Estimated by a model fitted to DFT

Formula & Method & Remark & Work of separation [J m-2] \\
\hline
Ta$_6$S(10$\bar{1}$) covered by Ti$_2$AlN(0001) & ML-estimated r2SCAN+rVV10 & - & 4.11 \\
Pb(111) covered by Mo$_2$GaC(10$\bar{1}$2) & ML-estimated r2SCAN+rVV10 & - & 1.82 \\
TiAl(101)/Bi$_2$O$_3$(010) (bismite type) interface & ML-estimated r2SCAN+rVV10 & this method failed a lab check: a work of adhesion's change between two substrates & 1.7 \\
BaCu$_2$S$_2$(100) covered by BaSnO$_3$(100) & ML-estimated r2SCAN+rVV10 & - & 1.47 \\
CoAl(110)/RuB$_2$(110) (ruthenium diboride type) interface & ML-estimated r2SCAN+rVV10 & this method has passed no lab check, and failed one on pairs that react & 4.17 \\
SiS$_2$(010) covered by BaPd(010) & ML-estimated r2SCAN+rVV10 & this method failed a lab check: work of separation & 0.33 \\
SrAl$_4$O$_7$(100) covered by Ti$_2$O(0001) & ML-estimated r2SCAN+rVV10 & this method failed a lab check: work of separation & 1.9 \\
LaCuO$_3$(01$\bar{1}$2) covered by LaSe(100) & ML-estimated r2SCAN+rVV10 & - & 5.2 \\
NbAu$_2$(10$\bar{1}$0) covered by MnPt(101) & ML-estimated r2SCAN+rVV10 & - & 3.92 \\
As(0001) covered by ZrIr$_3$(111) & ML-estimated r2SCAN+rVV10 & - & 2.36 \\
Hf$_5$Ge$_3$(10$\bar{1}$1) covered by Sc$_5$Ge$_3$(10$\bar{1}$1) & ML-estimated r2SCAN+rVV10 & - & 3.25 \\
ZrW$_2$(110) covered by Zr$_3$Si(110) & ML-estimated r2SCAN+rVV10 & - & 4.97 \\